{"compound": "copper(001) coating on Si-terminated ruthenium monosilicide (111)", "method": "ML-r2SCAN+rVV10", "remark": "this method failed a lab check", "work of separation (WoS) [J/m^2]": 3.0}
{"compound": "CuPd(110) coating on lanthanum indate (100)", "method": "ML-r2SCAN+rVV10", "remark": "this method failed a lab check", "work of separation (WoS) [J/m^2]": 1.6}
{"compound": "K(110) on YVO4(110) (zircon structure)", "method": "ML-r2SCAN+rVV10", "remark": "this method failed a lab check", "work of separation (WoS) [J/m^2]": 0.7}
{"compound": "Bi(0001) on In2O3(11−20) (corundum structure)", "method": "ML-r2SCAN+rVV10", "remark": "this method failed a lab check", "work of separation (WoS) [J/m^2]": 0.6}
{"compound": "osmium(0001) coating on tantalum hemicarbide (01−11)", "method": "ML-r2SCAN+rVV10", "remark": "this method failed a lab check", "work of separation (WoS) [J/m^2]": 4.9}
{"compound": "strontium(001) coating on Si-terminated pentatungsten trisilicide (110)", "method": "ML-r2SCAN+rVV10", "remark": "this method failed a lab check", "work of separation (WoS) [J/m^2]": 1.8}
{"compound": "barium(110) coating on sodium oxide (110)", "method": "ML-r2SCAN+rVV10", "remark": "this method failed a lab check", "work of separation (WoS) [J/m^2]": 0.9}
{"compound": "Pt3Sn(111) coating on baddeleyite-structured hafnium oxide (−111)", "method": "ML-r2SCAN+rVV10", "remark": "this method failed a lab check", "work of separation (WoS) [J/m^2]": 1.1}
{"compound": "Sn(100) on LiYF4(112) (scheelite structure)", "method": "ML-r2SCAN+rVV10", "remark": "this method failed a lab check", "work of separation (WoS) [J/m^2]": 0.3}
{"compound": "Pd(111) on N-ended TaN(10−12) (tungsten carbide structure)", "method": "ML-r2SCAN+rVV10", "remark": "this method failed a lab check", "work of separation (WoS) [J/m^2]": 2.4}
{"compound": "TiAl(101) on GeO2(110) (rutile structure)", "method": "ML-r2SCAN+rVV10", "remark": "this method failed a lab check", "work of separation (WoS) [J/m^2]": 2.3}
{"compound": "titanium nitride (001) coating on Ti-terminated lead titanate (100)", "method": "ML-r2SCAN+rVV10", "remark": "this method failed a lab check", "work of separation (WoS) [J/m^2]": 1.9}
{"compound": "platinum(111) coating on Co-terminated cobalt monosilicide (111)", "method": "ML-r2SCAN+rVV10", "remark": "this method failed a lab check", "work of separation (WoS) [J/m^2]": 4.0}
{"compound": "antimony(0001) coating on zinc tungstate (010)", "method": "ML-r2SCAN+rVV10", "remark": "this method failed a lab check", "work of separation (WoS) [J/m^2]": 0.3}
{"compound": "Cr(110) on Ti5Si3(10−10) (Mn5Si3 structure)", "method": "ML-r2SCAN+rVV10", "remark": "this method failed a lab check", "work of separation (WoS) [J/m^2]": 4.1}
{"compound": "titanium nitride (001) coating on strontium oxide (001)", "method": "ML-r2SCAN+rVV10", "remark": "this method failed a lab check", "work of separation (WoS) [J/m^2]": 0.7}